Estimates for ideal, clean interfaces

At the ML-estimated r2SCAN+rVV10 level, rhombohedral TlBiTe2(0001) with a tetragonal RuO2(100) overlayer (remark: this method failed a lab check: work of separation) shows a work of separation of 0.75 J/m². At the ML-estimated r2SCAN+rVV10 level, rhombohedral Th3N4(01-15) with a trigonal ZrTe2(0001) overlayer (remark: this method failed a lab check: work of separation) shows a work of separation of 0.72 J/m². According to ML-estimated r2SCAN+rVV10, P63/mmc Zr(10-10) on R-3m KNdS2(0001) (remark: this method failed a lab check: work of separation) has a work of separation of 0.4 J/m². According to ML-estimated r2SCAN+rVV10, tetragonal PdHg(110) with a monoclinic Pd5B2(100) overlayer has a work of separation of 2.52 J/m². At the ML-estimated r2SCAN+rVV10 level, tetragonal MgF2(100) with a hexagonal BaAgP(10-12) overlayer shows a work of separation of 0.64 J/m². At the ML-estimated r2SCAN+rVV10 level, tetragonal TaP(103) with a cubic HfB12(110) overlayer shows a work of separation of 3.06 J/m². At the ML-estimated r2SCAN+rVV10 level, cubic TiTc(111) with a cubic YH2(111) overlayer shows a work of separation of 2.4 J/m². According to ML-estimated r2SCAN+rVV10, Cmcm Hf3AlN(010) on Pbam Y4C5(010) has a work of separation of 3.66 J/m².